ML-r²SCAN predicts that the CaZnTe2 (112) surface (space group P-4m2) has an ionization energy of 5.36 eV. ML-r²SCAN predicts that the cadmium aluminum oxide (001) surface (space group I4_1/amd) has an ionization energy of 5.76 eV.